Values estimated by a neural network for known or invented materials (not first-principles results)

Formula, Space group, Case, Theory, Remark, Result
YFe2 intermetallic, "Fd-3m, #227", "neutral iron vacancy defect (Vac_Fe), Fe-rich chemical potentials", ML-r²SCAN, -, energy of formation 1.46 eV
amorphous Si70Sn30 oxide, -, -, ML-r²SCAN+rVV10, a learned potential made the glass, material density 3.33 g/cm³
Cu2SiSe3, "Cc, #9", "hydrogen interstitial (H_i), in the growth environment that most promotes this defect", ML-r²SCAN with HSE06 band edges, further charges may be stable, defect formation energy E^f for a mid-gap Fermi level 1.41 eV
Sr4Al2Te2S5, "P4/mbm, #127", "neutral tellurium vacancy defect (Vac_Te), Te-rich chemical potentials", ML-r²SCAN+rVV10, -, energy of formation 3.07 eV
Ga0.75In0.25As/Ga0.6875In0.3125As heterostructure on GaAs(110), -, -, ML-HSE06 with spin–orbit coupling, this method failed a lab check, valence band offset ΔEv (positive if lower in In0.3125Ga0.6875As) -0.04 eV
Cs2Tc(BiO4)2·6H2O, P21/c, -, ML-r²SCAN+U, -, modulus of rigidity 11.7 GPa
CoNi6Zn6 intermetallic, "Immm, #71", -, ML-r²SCAN, -, predicted VBM–CBM gap 0.00 eV
strontium rhodium antimonide (Sr6RhSb), "Amm2, #38", -, ML-r²SCAN, -, E_form -0.41 eV/atom
U2Po3Te15O60, R-3, "(10-14) surface, from the bulk band edges", ML-HSE, -, ionization energy 8.78 eV
Rb3Bi2V3O12, Cc, temperature: 300, ML-r²SCAN, -, "isotopically pure average lattice thermal conductivity at room temperature (r2SCAN, BTE) 0.66 W/m-K"
copper molybdenum oxide (CuMoO4), "I-4, #82", (301)-oriented surface, ML-r²SCAN+U, -, surface energy 0.33 J/m2
K2Na3B2AsSe10, P21, -, ML-r²SCAN+rVV10, -, E_form -0.74 eV/atom